ML estimates for real and hypothetical materials

Calculations on C9H10N2Ag [P-1] with ML-r2SCAN+rVV10 yield a mh of 5.1 m_e. Calculations on Si3BP5 [P1] with ML-r2SCAN+rVV10 yield a mh of 0.46 m_e. With ML-r2SCAN+rVV10, we obtain for monoclinic COSF2 [Cm] a mh of 4.9 m_e. Calculations on BaHgGeSe4 [I-42m] with ML-HSE06 with spin-orbit coupling where it matters, averaged at 300 K, over all directions yield a HSE06 mean hole effective mass mh* of 0.84 m_e.